## CrLa₅ in C2/m
ML-r²SCAN results
predicted Eg: 0.00 eV

## IrGa in contact with Si(100)
ML-r²SCAN with HSE06 band edges results
remark: this method failed a lab check
Schottky barrier to the conduction band: 0.64 eV